Approximate values: calculated results with some random noise added.

System: VNi3 on ZnS(001) (remark: this method failed its lab check); functional: approximate r2SCAN with HSE06 band edges; E$_{F}$ − E$_{v}$ at the interface: 2.14 eV.
We consider migration of the chlorine interstitial in Al$_{2}$O$_{3}$ (C2/m, θ-phase, q = +1), for which the approximate r²SCAN migration barrier ΔE$_{m}$ in all three dimensions (upper limit) is about 3.07 eV.
In approximate r2SCAN+rVV10 with HSE06 band edges, the valence band offset ΔE$_{v}$ (positive if lower in the top layer) associated with MoTeSe on ZrSSe (remark: this method failed a lab check: barrier for holes) is about -0.81 eV.
For a-Ti$_{0.50}$Si$_{0.50}$/Si (contact sample 23, dopant: B_Si, plane 4, site 1, NN: 4 Si), approximate r2SCAN (VASP, relaxed) gives the segregation energy ΔE$_{seg}$ vs. bulk as -0.5 eV.
For H solute in Ir at 550 K, the approximate r²SCAN solute segregation energy at the strongest trapping site is about -0.73 eV.
Approximate r2SCAN+rVV10 work of separation for the interface between Mg(0001) and YB$_{2}$(10$\bar{1}$1): 1.77 J/m2.
Density functional theory with approximate r2SCAN+rVV10 puts the unrelaxed work of separation W$_{sep}$ for 1L-α-In$_{2}$Se$_{3}$ (octahedral In down) supported on Pb(111) at about 0.59 J/m2.
Density functional theory with approximate r2SCAN+rVV10 with HSE06 band edges puts the valence band offset ΔE$_{v}$ (positive if lower in the top layer) for WSe$_{2}$/Cu$_{2}$WS$_{4}$ bilayer (remark: this method failed a lab check: barrier for holes) at about -0.8 eV.
